crystal, space group, theory, elastic constant (C44) [GPa]
TiFe6Ga2, Ibca, ML-r²SCAN, 84.5
CaNiRhSi2 (calcium nickel rhodium silicide), "I-4m2, tetragonal", ML-r²SCAN, 82.1
BaMg3Sn2, C2/m, ML-r²SCAN, 27.0
Ti6Nb2FeMo2W9, "C2/m, monoclinic", ML-r²SCAN, 72.7
SrNi6Si4 (strontium nickel silicide), "P-6m2, hexagonal", ML-r²SCAN, 77.1
MgSc4Cu4Ag, F-43m, ML-r²SCAN, 42.9
AlHf4N3 (aluminum hafnium nitride), "C2/m, monoclinic", ML-r²SCAN, 146.4
Rh-Cu-Al compound Rh4CuAl3, "R-3m, rhombohedral", ML-r²SCAN, 95.6
Mn2TiBi6, C2/m, ML-r2SCAN+rVV10, 21.2
Zn2Fe3GaO8 (zinc iron gallium oxide), "R-3m, rhombohedral", ML-r2SCAN+U, 67.5
V3Ga7Ir14Se11 (vanadium gallium iridium selenide), "C2/m, monoclinic", ML-r²SCAN, 55.2
Co-Nb-Y compound Co2NbY, "Fm-3m, cubic", ML-r²SCAN, 63.0